| formula | symmetry | system | theory | remark | result |
|---|---|---|---|---|---|
| monoclinic lanthanum orthoantimonate | C2/c | antimony-on-lanthanum antisite | ML-HSE06 hybrid DFT | further charges may be stable | (0/-) defect level below the bottom of the conduction band 0.69 eV |
| orthorhombic Sn₁₅Rh₁₆MnMg₃₂ | Fmm2 | - | ML-r2SCAN meta-GGA | - | volumetric mass density 6.03 g/cm^3 |
| rhombohedral ordered Mg₀.₈Zn₀.₂Se | R3m | (123̄2)-oriented surface, from the bulk band edges | ML-HSE06 hybrid DFT | - | electron affinity χ 3.57 eV |
| tetragonal W₃Pd₃Zn₂V | P4̄ | - | ML-r2SCAN meta-GGA | - | transport spin polarization -3 % |